crystal, space group, functional, heat of formation [eV per atom]
tetragonal NbV4Ir4, No. 87, ML-r²SCAN, -0.52
orthorhombic Ca5LaY2Co3Ni7, No. 71, ML-r²SCAN, -0.12